ML-r2SCAN predicts that CaCo on top of a-HfO₂ (remark: a learned potential made the glass) has a work of adhesion Wad for rigid separation of 2.56 J m⁻². ML-r2SCAN predicts that crystalline MoNbN2 on amorphous ZrO2 with 2 O/nm² between them (remark: a learned potential made the glass) has a work of adhesion Wad for rigid separation of 3.71 J m⁻². ML-r2SCAN predicts that PtSc on top of a-HfO₂ (remark: a learned potential made the glass) has a work of adhesion Wad for rigid separation of 3.13 J m⁻². ML-r2SCAN predicts that TaSi on top of a-HfO₂, with 4.5 O/nm² at the interface (remark: a learned potential made the glass) has a work of adhesion Wad for rigid separation of 3.18 J m⁻². ML-r2SCAN predicts that Co₃Ni on top of a-HfSiO₄ (remark: a learned potential made the glass) has a work of adhesion Wad for rigid separation of 1.14 J m⁻². ML-r2SCAN gives Zr₃Rh on top of a-SiO₂ (remark: a learned potential made the glass) a work of adhesion Wad for rigid separation of 2.82 J m⁻². ML-r2SCAN predicts that MgSc on top of a-HfO₂ (remark: a learned potential made the glass) has a work of adhesion Wad for rigid separation of 2.83 J m⁻². ML-r2SCAN predicts that Pd₃Ti on top of a-SiO₂ (remark: a learned potential made the glass) has a work of adhesion Wad for rigid separation of 0.64 J m⁻². ML-r2SCAN predicts that PtRu on amorphous ZrO2 (remark: a learned potential made the glass) has a work of adhesion Wad for rigid separation of 1.81 J m⁻². ML-r2SCAN gives crystalline Nb₃ZrN₄ on top of a-HfO₂ (remark: a learned potential made the glass) a work of adhesion Wad for rigid separation of 2.09 J m⁻². ML-r2SCAN gives Ta3Pt on amorphous HfSiO4 (remark: a learned potential made the glass) a work of adhesion Wad for rigid separation of 2.10 J m⁻². ML-r2SCAN gives Zn₃Mo on top of a-Al₂O₃, with 4.5 O/nm² at the interface (remark: a learned potential made the glass) a work of adhesion Wad for rigid separation of 2.22 J m⁻².